Machine-learning estimates, not calculations

crystal & theory & remark & work of separation [J/m²] \\
\hline
Pnma ZrPtGe(001) on Cmcm AgCuS(001) & estimated r²SCAN+rVV10 & this method failed a lab check: work of separation & 2.62 \\
orthorhombic Fe$_3$C(010) covered by cubic LuIr$_2$(111) & estimated r²SCAN+rVV10 & - & 5.1 \\
hexagonal MoC(11$\bar{2}$0) covered by tetragonal TiAlN$_2$(110) [rock salt (100)] & estimated r²SCAN+rVV10 & - & 2.31 \\
tetragonal Sr$_3$SiO$_5$(110) covered by cubic YPt$_2$(111) & estimated r²SCAN+rVV10 & this method failed a lab check: work of separation & 2 \\